Machine-learning estimates, not calculations

4H-silicon carbide, Cl atom occupying a C lattice site paired with a Cl atom occupying a C lattice site by ML-predicted HSE (remark: shallow levels aren't counted) => transition level above valence band (+1/0) 2.39 eV
HfO2 [Pca21], Al on Hf's site next to B on Hf's site by ML-predicted HSE (remark: shallow levels aren't counted) => transition level above valence band (0/-2) 1.53 eV
monoclinic ZrO2 [P21/c], In on Zr's site next to Zn on Zr's site by estimated HSE (remark: shallow levels aren't counted) => transition level above valence band (0/-1) 0.94 eV
β-silicon nitride, Hf atom occupying a Si lattice site paired with a P atom occupying a N lattice site by estimated HSE => binding energy (positive if they attract) (Hf_Si(-2) + P_N(0) → Hf_Si–P_N(-2)) 0.67 eV
HfZrO4 (HZO) [Pc, #7], Sb atom occupying a Zr lattice site paired with the O self-interstitial, ordered alloy by ML-HSE => binding energy (positive if they attract) (Sb_Zr(+1) + O_i(+1) → Sb_Zr–O_i(+2)) -0.12 eV
diamond-cubic germanium, substitutional Te atom paired with an O interstitial by surrogate HSE => binding energy (positive if they attract) (Te_Ge(+2) + O_i(0) → Te_Ge–O_i(+2)) 0.11 eV
beta-Ga2O3 [C2/m], Mn on Ga's site next to a vacancy of O by ML-estimated HSE => binding energy (positive if they attract) (Mn_Ga(0) + v_O(+2) → Mn_Ga–v_O(+2)) 0.24 eV
wurtzite beryllium oxide [P6_3mc, #186], Li atom occupying a Be lattice site paired with a Si atom occupying a Be lattice site by ML-predicted HSE => binding energy (positive if they attract) (Fermi level at mid-gap) 1.3 eV
Al2O3 [R-3c], S migration by the interstitial mechanism, corundum, charge 0 by ML-r²SCAN => migration barrier 1.49 eV